Surrogate-model predictions

Calculations on Cr migration by the interstitial mechanism in SiC (space group P63mc) (4H, charge +3) with estimated DFT-r2SCAN yield a migration barrier of 2.98 eV. Calculations on interstitial Be diffusion in zinc-blende GaSb (+2 charge state) with ML-DFT-HSE06 yield a migration barrier of 0.42 eV. With ML-estimated DFT-r2SCAN, we obtain for interstitial Cr diffusion in ordered zinc-blende Si<sub>0.5</sub>Ge<sub>0.5</sub> (neutral) a migration barrier of 0.78 eV. Calculations on In migration by the vacancy mechanism in NiSi (space group Pnma) (orthorhombic, on Ni's site, paired with a vacancy of Ni) with ML-DFT-r2SCAN yield a migration barrier of 2.56 eV. Calculations on interstitial Co diffusion in α-quartz GeO<sub>2</sub> (+1 charge state) with estimated DFT-r2SCAN yield a migration barrier of 0.3 eV. Calculations on O migration by the vacancy mechanism in TiC (space group Fm-3m) (rock-salt, on Ti's site, paired with a vacancy of Ti) with ML-estimated DFT-r2SCAN yield a migration barrier of 5.44 eV. With ML-DFT-HSE06, we obtain for interstitial Sb diffusion in orthorhombic YF<sub>3</sub> (+1 charge state) a migration barrier of 0.92 eV. With surrogate DFT-r2SCAN, we obtain for H migration by the interstitial mechanism in WSe2 (space group P63/mmc) (bulk 2H, charge -1) a migration barrier of 1.01 eV. Calculations on interstitial Br diffusion in bixbyite Sc<sub>2</sub>O<sub>3</sub> (+1 charge state) with estimated DFT-r2SCAN yield a migration barrier of 1.53 eV. Calculations on O migration by the interstitial mechanism in AlAs (space group F-43m) (zinc-blende, charge 0) with estimated DFT-r2SCAN yield a migration barrier of 2.06 eV. Calculations on interstitial H diffusion in wurtzite ZnO (-1 charge state) with surrogate DFT-r2SCAN yield a migration barrier of 1.2 eV. Calculations on interstitial Co diffusion in monoclinic ZrO<sub>2</sub> (+3 charge state) with estimated DFT-r2SCAN yield a migration barrier of 3.37 eV. With ML-DFT-r2SCAN, we obtain for Ta migration by the interstitial mechanism in Si2N2O (space group Cmc21) (orthorhombic, charge +3) a migration barrier of 1.22 eV. Calculations on Sb migration by the interstitial mechanism in GaP (space group F-43m) (zinc-blende, charge +1) with estimated DFT-r2SCAN yield a migration barrier of 0.91 eV. With ML-predicted DFT-r2SCAN, we obtain for W migration by the vacancy mechanism in Al2O3 (space group R-3c) (corundum, on Al's site, paired with a vacancy of Al, charge -2) a migration barrier of 3 eV. With ML-estimated DFT-r2SCAN, we obtain for interstitial Hf diffusion in zinc-blende GaAs (+4 charge state) a migration barrier of 2.18 eV. With estimated DFT-r2SCAN, we obtain for interstitial Al diffusion in zinc-blende ZnS (+1 charge state) a migration barrier of 1.04 eV. Calculations on Ru migration by the vacancy mechanism in CoSi2 (space group Fm-3m) (fluorite-type, on Si's site, paired with a vacancy of Si) with ML-estimated DFT-r2SCAN yield a migration barrier of 2.06 eV. Calculations on the Te–vacancy pair moving on the O sublattice in wurtzite BeO (neutral) with ML-estimated DFT-r2SCAN yield a migration barrier of 4.98 eV. Calculations on interstitial Co diffusion in wurtzite AlN (+3 charge state) with ML-predicted DFT-HSE06 yield a migration barrier of 2.9 eV. With estimated DFT-r2SCAN, we obtain for interstitial Ti diffusion in zinc-blende ZnSe (+2 charge state) a migration barrier of 1.2 eV. With estimated DFT-r2SCAN, we obtain for Fe migration by the interstitial mechanism in Y3Al5O12 (space group Ia-3d) (garnet, charge 0) a migration barrier of 0.48 eV. With ML-predicted DFT-r2SCAN, we obtain for Ru migration by the interstitial mechanism in HfO2 (space group P21/c) (monoclinic, charge 0) a migration barrier of 2.63 eV. Calculations on the Te–vacancy pair moving on the O sublattice in zircon-type HfSiO<sub>4</sub> (+2 charge state) with ML-predicted DFT-HSE06 yield a migration barrier of 3.51 eV.